# Output of a DFT surrogate (not calculations)

Compound & Functional & Remark & Result \\
\hline
Ga$_{0.3125}$Al$_{0.6875}$Sb/Ge$_{0.96875}$Si$_{0.03125}$ heterojunction (substrate: InP(001)) & ML-HSE06 + spin-orbit coupling & this method failed a lab check & conduction band offset (Si$_{0.03125}$Ge$_{0.96875}$ relative to Al$_{0.6875}$Ga$_{0.3125}$Sb) -0.59 eV \\
In$_{0.25}$Ga$_{0.75}$As$_{0.75}$Sb$_{0.25}$/In$_{0.875}$Al$_{0.0625}$Ga$_{0.0625}$As heterojunction (substrate: InP(001)) & ML-HSE06 + spin-orbit coupling & this method failed a lab check & conduction band offset (In$_{0.875}$Al$_{0.0625}$Ga$_{0.0625}$As relative to In$_{0.25}$Ga$_{0.75}$As$_{0.75}$Sb$_{0.25}$) -0.25 eV \\
Al0.4375Ga0.5625N/In0.1875Al0.4375Ga0.375N on ZnO(0001) & ML-HSE06 + spin-orbit coupling & this method failed a lab check & conduction band offset (In$_{0.1875}$Al$_{0.4375}$Ga$_{0.375}$N relative to Al$_{0.4375}$Ga$_{0.5625}$N) -0.48 eV \\
Sn$_{0.125}$Ge$_{0.875}$/ZnSe heterojunction (substrate: Si$_{0.28125}$Ge$_{0.71875}$(110)) & ML-HSE06 + spin-orbit coupling & this method failed a lab check & conduction band offset (ZnSe relative to Ge$_{0.875}$Sn$_{0.125}$) 0.30 eV \\
In$_{0.5625}$Al$_{0.4375}$As$_{0.6875}$Sb$_{0.3125}$/GaSb heterojunction (substrate: InAs(001)) & ML-HSE06 + spin-orbit coupling & this method failed a lab check & conduction band offset (GaSb relative to In$_{0.5625}$Al$_{0.4375}$As$_{0.6875}$Sb$_{0.3125}$) 0.28 eV \\
Ga$_{0.8125}$In$_{0.1875}$Sb/Cd$_{0.375}$Mg$_{0.625}$S$_{0.625}$Se$_{0.375}$ heterojunction (substrate: InP(001)) & ML-HSE06 + spin-orbit coupling & this method failed a lab check & conduction band offset (Cd$_{0.375}$Mg$_{0.625}$S$_{0.625}$Se$_{0.375}$ relative to In$_{0.1875}$Ga$_{0.8125}$Sb) -0.12 eV \\
Ga$_{0.6875}$In$_{0.3125}$As/Al$_{0.125}$Ga$_{0.875}$As$_{0.1875}$Sb$_{0.8125}$ heterojunction (substrate: InP(001)) & ML-HSE06 + spin-orbit coupling & this method failed a lab check & conduction band offset (Al$_{0.125}$Ga$_{0.875}$As$_{0.1875}$Sb$_{0.8125}$ relative to In$_{0.3125}$Ga$_{0.6875}$As) 0.76 eV \\
GaAs/MgTe$_{0.125}$S$_{0.875}$ heterojunction (substrate: Ge(110)) & ML-HSE06 + spin-orbit coupling & this method failed a lab check & conduction band offset (MgS$_{0.875}$Te$_{0.125}$ relative to GaAs) 0.48 eV \\
In$_{0.125}$Ga$_{0.875}$As$_{0.125}$Sb$_{0.875}$/AlSb heterojunction (substrate: ZnTe(001)) & ML-HSE06 + spin-orbit coupling & this method failed a lab check & conduction band offset (AlSb relative to In$_{0.125}$Ga$_{0.875}$As$_{0.125}$Sb$_{0.875}$) 0.58 eV \\
In$_{0.875}$Al$_{0.125}$As$_{0.4375}$Sb$_{0.5625}$/InAs heterojunction (substrate: GaSb(001)) & ML-HSE06 + spin-orbit coupling & this method failed a lab check & conduction band offset (InAs relative to In$_{0.875}$Al$_{0.125}$As$_{0.4375}$Sb$_{0.5625}$) -0.48 eV \\
Cd$_{0.3125}$Zn$_{0.6875}$Se/Zn$_{0.8125}$Cd$_{0.1875}$Se$_{0.5625}$Te$_{0.4375}$ heterojunction (substrate: Zn$_{0.875}$Cd$_{0.125}$Se(001)) & ML-HSE06 + spin-orbit coupling & this method failed a lab check & conduction band offset (Zn$_{0.8125}$Cd$_{0.1875}$Se$_{0.5625}$Te$_{0.4375}$ relative to Zn$_{0.6875}$Cd$_{0.3125}$Se) 0.41 eV \\
InP/In0.8125Al0.0625Ga0.125As on GaAs(001) & ML-HSE06 + spin-orbit coupling & this method failed a lab check & conduction band offset (In$_{0.8125}$Al$_{0.0625}$Ga$_{0.125}$As relative to InP) -0.33 eV \\
In$_{0.5625}$Ga$_{0.4375}$As$_{0.0625}$Sb$_{0.9375}$/In$_{0.25}$Al$_{0.75}$As$_{0.8125}$Sb$_{0.1875}$ heterojunction (substrate: In$_{0.125}$Al$_{0.875}$Sb(001)) & ML-HSE06 + spin-orbit coupling & this method failed a lab check & conduction band offset (In$_{0.25}$Al$_{0.75}$As$_{0.8125}$Sb$_{0.1875}$ relative to In$_{0.5625}$Ga$_{0.4375}$As$_{0.0625}$Sb$_{0.9375}$) 0.21 eV \\
In$_{0.375}$Ga$_{0.625}$As$_{0.9375}$Sb$_{0.0625}$/AlAs heterojunction (substrate: GaAs(001)) & ML-HSE06 + spin-orbit coupling & this method failed a lab check & conduction band offset (AlAs relative to In$_{0.375}$Ga$_{0.625}$As$_{0.9375}$Sb$_{0.0625}$) 0.45 eV \\
Al0.9375Ga0.0625As0.3125Sb0.6875/In0.125Al0.375Ga0.5Sb on GaSb(001) & ML-HSE06 + spin-orbit coupling & this method failed a lab check & conduction band offset (In$_{0.125}$Al$_{0.375}$Ga$_{0.5}$Sb relative to Al$_{0.9375}$Ga$_{0.0625}$As$_{0.3125}$Sb$_{0.6875}$) 0.09 eV \\
In0.25Ga0.75As0.1875Sb0.8125/GaSb on InAs0.3125Sb0.6875(001) & ML-HSE06 + spin-orbit coupling & this method failed a lab check & conduction band offset (GaSb relative to In$_{0.25}$Ga$_{0.75}$As$_{0.1875}$Sb$_{0.8125}$) 0.26 eV \\